Within ML-r2SCAN+rVV10 shifted to the HSE06 gap, Li8Te4Se9S3 (space group P21/c) is found to have an onset of direct absorption at 1 per μm of 1.82 eV. Within ML-r2SCAN, TiScN (space group P3m1) is found to have a longitudinal sound speed of 7.00 km/s. Within ML-r2SCAN, Sr2RhEr6 (space group P-3m1) is found to have a reflectance (450 nm) of 49.8 %. CaAu3Si (space group P4/nmm) was studied in ML-r2SCAN, where its elastic constant (C44) equals 25.2 GPa.